Neither calculated nor measured, every value below is a machine-learned model's estimate of what the named method would find. Some random noise has been added.

Method: surrogate HSE06; property: total cluster binding energy; structure: a vacancy whose nearest neighbours include one C and two P in Si (remark: all defects neutral); value: about 3.58 eV.
The cumulative binding energy obtained with surrogate HSE06 for a vacancy with one As and three Ga on neighbouring lattice sites in silicon (remark: all defects neutral) is 5.63 eV.
We report the surrogate HSE06 total binding energy for a cluster of one In and three Sb substituted next to a vacancy in Si (Fd-3m) (remark: all defects neutral) as 6.2 eV.
Based on surrogate HSE06, the defect-pair binding energy (all species neutral, positive for attraction) for Zr occupying one Ge site and one Ag atom in an interstitial position side by side in germanium is estimated at 2.3 eV.
Result for a single Bi atom replacing Si paired with Hf at an interstitial site at nearest-neighbour distance in silicon, surrogate HSE06 level, binding energy (drop in energy from two distant neutral defects to one neutral pair): 0.0 eV.
Surrogate HSE06 binding energy for a pair of adjacent defects in SiGe, ordered as zinc blende (the real alloy is random) comprising S occupying one Ge site and one Ta atom in place of a host Si atom (remark: all defects neutral): about 1.50 eV.
This section concerns silicon with Ti on the Si sublattice sitting right next to substitutional Cr, whose pair dissociation energy (energy needed to split the neutral pair into isolated neutral defects) in surrogate HSE06 is 1.2 eV.
The surrogate HSE06 number for the pair binding energy (neutral charge states, negative if unbound) of Se occupying one Si site and one In atom in place of a host Si atom in adjacent positions in the Si lattice is 2.4 eV.
The surrogate HSE06 binding energy (drop in energy from two distant neutral defects to one neutral pair) for Ge containing Mo substituting for Ge and substitutional La on the Ge site as nearest neighbours is about 2.2 eV.
The surrogate HSE06 binding energy for a complex of one Cu atom in place of a host Si atom and the N interstitial at nearest-neighbour separation in Si (remark: all defects neutral) is about 1.8 eV.
Going by surrogate HSE06, the binding energy (separated minus paired, all defects neutral) for silicon with one Pt atom in place of a host Si atom sitting right next to substitutional Br should be about 1.6 eV.
Modelling a single F atom replacing Ge and Pd at a site normally held by Ge on neighbouring sites in Ge with surrogate HSE06, one finds that the neutral complex binding energy is about 2.01 eV.
For the sequential binding energy (energy with which the preformed neutral cluster holds one further neutral interstitial) of a vacancy decorated with two In on adjacent substitutional sites in germanium with the Pt_i defect attached, surrogate HSE06 yields about 2.8 eV.
This section concerns a single Se3NV defect in Ge (Fd-3m), whose total complex binding energy (summed formation energies of the neutral constituents minus that of the neutral cluster) in surrogate HSE06 is about 8.2 eV.
